Learned estimates of DFT results for real and hypothetical materials (not calculations)

Sn₄BaSr₄Se [R3m] by ML-HSE06+D3 → estimated band gap 0.0 eV
Sc₉Si₁₈Pt₂Au₆ [P6₃/mmc], (101̄1)-oriented surface by ML-r2SCAN meta-GGA → work function Φ 4.3 eV
MgSiO₃ [C2/c], Ni_Mg defect by ML-HSE06 hybrid DFT (remark: further charges may be stable) → E(0/-) - E_VBM 5.6 eV
LiBS₂ [I4̄2d] by ML-TASK → estimated band gap 3.6 eV
rhombohedral Ba₂NF(0001)/cubic CoAl₂O₄(110) by ML-r2SCAN+rVV10 (remark: this method failed a lab check) → ideal work of separation 1.5 J m⁻²
MoNi₄Mg₁₄LiS₂₀ [P2₁/m] by ML-r2SCAN+U → E_form -1.4 eV atom⁻¹
NbS₂/single-layer PtSe₂ contact by ML-r2SCAN+rVV10 → rigid work of separation 0.3 J m⁻²
P6/mmm NbB2(11-20) on Pm-3m YZn(110) by ML-r2SCAN+rVV10 (remark: this method failed a lab check) → ideal work of separation 3.5 J m⁻²